## bcc Ta, Cu at infinite dilution
ML-r2SCAN results
solution energy referenced to the solute's elemental chemical potential: 0.69 eV

## Ti in R-3m, Ag at infinite dilution
ML-r²SCAN+rVV10 results
solution energy referenced to the solute's elemental chemical potential: 0.45 eV

## bcc W, Bi at infinite dilution
ML-r2SCAN results
solution energy referenced to the solute's elemental chemical potential: 3.99 eV

## Ru in P63/mmc, dilute Te solute
ML-r2SCAN results
solution energy referenced to the solute's elemental chemical potential: 1.91 eV

## hcp Er, Sc at infinite dilution
ML-r2SCAN results
solution energy referenced to the solute's elemental chemical potential: 0.14 eV

## Re in Im-3m, dilute In solute
ML-r2SCAN results
solution energy referenced to the solute's elemental chemical potential: 1.24 eV

## Au in Fm-3m, dilute Rh solute
ML-r2SCAN results
solution energy referenced to the solute's elemental chemical potential: 0.53 eV

## Zr in P63/mmc, As at infinite dilution
ML-r2SCAN results
solution energy referenced to the solute's elemental chemical potential: -1.45 eV

## body-centered cubic Mo, Cu at infinite dilution
ML-r2SCAN results
solution energy referenced to the solute's elemental chemical potential: 1.12 eV